These calculated values have been blurred a little, so none is exact

We ran approximate r2SCAN on copper hopping between interstitial positions in corundum alumina (charge state +2, unpaired electrons: 1) and found that its migration barrier (in all three dimensions) is 2.19 eV.
We ran approximate HSE06 on Ca on Hf's site next to Sc on Hf's site in monoclinic HfO2 [P21/c] and found that its binding energy (positive if they attract) (Fermi level at the conduction band's bottom) is -0.54 eV.
When the hydrogen-vacancy pair (H_i–Vac_O) in zircon-type ZrSiO4 is calculated with approximate HSE06 (remark: the atom fills the vacancy), the binding energy (positive if they attract) (v_O(0) + H_i(+1) → v_O–H_i(+1)) is 2.01 eV.
We ran approximate HSE06 on the oxygen-beryllium pair (ON–BeB) in hexagonal boron nitride and found that its binding energy (positive if they attract) (between neutral defects) is 5.97 eV.
When the antimony-bismuth pair (SbSi–BiSi) in c-silicon is calculated with approximate HSE06, the transition level above valence band (+1/0) is 0.89 eV.
We ran approximate HSE06 on the niobium-nitrogen pair (NbW–NSe) in 2H-tungsten diselenide and found that its binding energy (positive if they attract) (N_Se(0) + Nb_W(-1) + h⁺ → N_Se–Nb_W(0)) is 0.35 eV.
When the fluorine-silicon pair (F_i–Si_In) in bixbyite indium oxide [Ia-3, cubic] is calculated with approximate HSE06 (remark: Si_In–F_i(0) is lower with its parts further apart; Si_In–F_i can rearrange into a lower defect; F_i can rearrange into a lower defect), the binding energy (positive if they attract) (Si_In(+1) + F_i(-1) → Si_In–F_i(0)) is 0.91 eV.
When Sc on Hf's site next to Ta on Hf's site in HfZrO4 [Pc] (an ordered alloy) is calculated with approximate HSE06, the binding energy (positive if they attract) (Sc_Hf(-1) + Ta_Hf(+1) → Sc_Hf–Ta_Hf(0)) is 0.18 eV.
We ran approximate HSE06 on the vacancy-aluminum pair (VC–AlC) in cubic C (carbon) [Fd-3m, cubic] and found that its binding energy (positive if they attract) (Al_C(-1) + v_C(0) → Al_C–v_C(-1)) is 6.67 eV.
When Ge on Y's site next to Ge on Y's site in cubic Y2O3 [Ia-3] is calculated with approximate HSE06 (remark: some electrons of Ge_Y–Ge_Y(-4) may be the host's own; the host may rearrange around Ge_Y–Ge_Y(-4)), the transition level above valence band (-2/-4) is 4.35 eV.
When aluminum hopping between interstitial positions in orthorhombic disilicon dinitride oxide (charge state +1) is calculated with approximate r2SCAN, the migration barrier (along [0 0 1]) is 0.98 eV.
When the vacancy-aluminum pair (VZn–AlZn) in zinc blende ZnS is calculated with approximate HSE06, the binding energy (positive if they attract) (Fermi level at the conduction band's bottom) is 1.03 eV.